Machine-learning estimates (not simulated directly).

We ran ML-r2SCAN+rVV10 on RbTlBr4 [#88] and found that its estimated band-gap energy is 2.16 eV.
We ran ML-r2SCAN+rVV10 on CuCd26Se26Br [F-43m] and found that its estimated band-gap energy is 0.55 eV.
We ran ML-r2SCAN+rVV10 on Ag2IF·H2O [#4] and found that its estimated band-gap energy is 1.34 eV.
We ran ML-r²SCAN on In2Pt4SeP3 [#217] and found that its estimated band-gap energy is 0.00 eV.
We ran ML-r2SCAN+rVV10 on LiKThS3 [C2] and found that its estimated band-gap energy is 3.02 eV.
We ran ML-r2SCAN+rVV10 on SnNb12Se16 [#2] and found that its estimated band-gap energy is 0.00 eV.
When Co13Ag3 [#229] is calculated with ML-r²SCAN, the estimated band-gap energy is 0.00 eV.
We ran ML-r2SCAN+rVV10 on Ca10Bi2Se7 [#1] and found that its estimated band-gap energy is 1.24 eV.
When CsLaGeS4 [#4] is calculated with ML-r2SCAN+rVV10, the estimated band-gap energy is 2.87 eV.
When Cs8TeH4S [#31] is calculated with ML-r2SCAN+rVV10, the estimated band-gap energy is 2.53 eV.
When ScTi4P5 [#194] is calculated with ML-r2SCAN+rVV10, the estimated band-gap energy is 0.00 eV.
We ran ML-r2SCAN+rVV10 on C18H14FTaSc3 [#4] and found that its estimated band-gap energy is 0.16 eV.
We ran ML-r²SCAN on Hf4CuO2 [P63/mmc] and found that its estimated band-gap energy is 0.00 eV.
We ran ML-r²SCAN on K8SrCaW4ReO20(TaO4) [#1] and found that its estimated band-gap energy is 3.76 eV.
When Mg2CoGa [#194] is calculated with ML-r²SCAN, the estimated band-gap energy is 0.00 eV.
When Bi3Ni2O7 [#63] is calculated with ML-r²SCAN, the estimated band-gap energy is 0.00 eV.